Machine-learning estimates (not calculations):

- monolayer tin monoxide in contact with platinum(110): ML-r²SCAN+rVV10 with HSE06 band edges (remark: this method failed a lab check) electron barrier 2.2 eV